{"compound": "Zr5Si3 on an AlN(10-10) substrate", "method": "ML-DFT-r2SCAN", "interfacial energy [J m⁻²]": 2.06}
{"compound": "ScNiSi on a SiGe(001) substrate", "method": "ML-DFT-r2SCAN", "interfacial energy [J m⁻²]": 0.79}
{"compound": "NiGa on an AlP(001) substrate", "method": "ML-DFT-r2SCAN", "interfacial energy [J m⁻²]": 1.02}
{"compound": "CoGa on a GaN(0001) substrate", "method": "ML-DFT-r2SCAN", "interfacial energy [J m⁻²]": 1.36}
{"compound": "CrSi on an InGaAs2(001) substrate", "method": "ML-DFT-r2SCAN", "interfacial energy [J m⁻²]": 1.74}
{"compound": "LaRu2 on a 3C-SiC(110) substrate", "method": "ML-DFT-r2SCAN", "interfacial energy [J m⁻²]": 1.17}
{"compound": "RhTe2 on an AlGaAs2(110) substrate", "method": "ML-DFT-r2SCAN", "interfacial energy [J m⁻²]": 0.64}
{"compound": "Ta3Au on a GaN(0001) substrate", "method": "ML-DFT-r2SCAN", "interfacial energy [J m⁻²]": 0.74}
{"compound": "Ni5Ga3 on a Ge(111) substrate", "method": "ML-DFT-r2SCAN", "interfacial energy [J m⁻²]": 0.69}
{"compound": "TiSb on a GaAs(110) substrate", "method": "ML-DFT-r2SCAN", "interfacial energy [J m⁻²]": 0.59}
{"compound": "Sr5Ge3 on a ZnO(10-10) substrate", "method": "ML-DFT-r2SCAN", "interfacial energy [J m⁻²]": -1.45}
{"compound": "Sr5Ge3 on GaP(001)", "method": "ML-DFT-r2SCAN", "interfacial energy [J m⁻²]": -0.35}
{"compound": "LaB6 on an AlGaN2(0001) substrate", "method": "ML-DFT-r2SCAN", "interfacial energy [J m⁻²]": 1.69}
{"compound": "NbIr on ZnO(10-10)", "method": "ML-DFT-r2SCAN", "interfacial energy [J m⁻²]": 0.60}
{"compound": "Hf3Si2 on an InGaP2(001) substrate", "method": "ML-DFT-r2SCAN", "interfacial energy [J m⁻²]": 0.11}
{"compound": "Ti3Pd5 on a GaN(000-1) substrate", "method": "ML-DFT-r2SCAN", "interfacial energy [J m⁻²]": 0.83}